ML-estimated Debye temperature [Bi14Ce4S2Te3] = 132 kelvin
props['LaRh6Ge3.84As0.16']['ML-estimated Debye temperature Θ_D'] = '377 kelvin'